About these data: all values are estimated by a machine-learned model of the named method and are neither calculated nor measured. Some random noise has been added.

For a pair of adjacent defects in 1L-MoTe2 comprising an adsorbed Hf atom and an added C atom on top of the layer, the estimated HSE binding energy (neutral pair relative to its separate neutral parts, positive if bound) is about 0.8 eV.
For the (As_S + Cl_S) complex in 2H-WS2, the complex binding energy (positive means attraction) for neutral defects expected from estimated HSE is 1.5 eV.
For the pairing energy (neutral pair from neutral constituents, > 0 is attractive) of the complex formed by gallium-site arsenic and an interstitial copper atom in alpha-GaN, estimated HSE yields 0.46 eV.
Q: What is the estimated HSE binding energy for neutral defects (isolated defects minus complex) for the gold–carbon complex (Au$_\text{i}$–C$_\text{i}$) in cubic BAs? A: 1.56 eV.
The binding energy (positive if they attract) (between neutral defects) for Te on O's site next to interstitial H in α-Al2O3 (R-3c), according to estimated HSE, is 0.0 eV.
If estimated HSE is used for P on Se's site next to interstitial Au in zinc-blende ZnSe (F-43m), the resulting binding energy (positive if they attract) (between neutral defects) is 1.02 eV.
Applied to a complex of a Re atom occupying a Si lattice site and an In atom occupying a Si lattice site in beta-trisilicon tetranitride, estimated HSE gives the binding energy (positive if they attract) (between neutral defects) as 2.24 eV.
When interstitial O paired with a Pd interstitial defect in hafnium dioxide (HfO2) (No. 29) is treated with estimated HSE, the binding energy Eb for neutral pair from neutral constituents (energy released on pairing) is 3.1 eV.
